By comparison, the ML-estimated lattice thermal conductivity of Dy8Ga2S15 [I41cd] is 1.25 W m⁻¹ K⁻¹.
The ML-estimated thermal conductivity of CdSb2Sn is 1.0 W/(m K) (room temperature).
It is known that Ti0.75Cr0.25S (P63/mmc) has an ML-estimated elastic constant c11 of 187 GPa.
At room temperature, NaBe13 (Fm-3c) has an ML-estimated Debye temperature θ_D of 1020 K.